# Machine-learning estimates for materials that may not exist

CaSnO3/Ba0.5Pb0.5Hf0.75Ti0.25O3 on PrScO3(001)
functional: an ML model of a dielectric-dependent hybrid + SOC
remark: this method failed a lab check
barrier height for electrons going from CaSnO3 to Ba0.5Pb0.5Hf0.75Ti0.25O3: 0.3 eV

CsPrP4O12(110) surface in P21/c, from the bulk band edges
functional: ML-HSE06 hybrid DFT
remark: 4f levels left out
valence band maximum below the vacuum level: 8.3 eV

Cu3C in Pm-3m, copper vacancy migration, ion charge: 1, path: the easiest
functional: ML-r2SCAN on a learned potential's paths
migration energy: 0.6 eV

HfSiS/1L MoSSe (S side down) contact
functional: ML-r2SCAN+rVV10 with HSE06 band edges
remark: this method failed a lab check
n-type SBH: 0.5 eV

Ba4In8Ag5Pd5(211) surface in Fm-3m
functional: ML-r2SCAN meta-GGA
E_surf: 0.7 J/m²

amorphous B42W36Zr22 oxide
functional: ML-r2SCAN+rVV10
remark: a learned potential made the glass
elastic modulus: 45 GPa

orthorhombic CoB (210)/monoclinic TaON (100), lattice match 2
functional: ML-r2SCAN+rVV10 with HSE06 band edges
remark: this method failed a lab check
n-type SBH: 0.4 eV

Ba2InAgSe7S9 in Pmn21
functional: ML-r2SCAN meta-GGA
remark: without LO-TO splitting
highest optical phonon frequency at Γ: 405 1/cm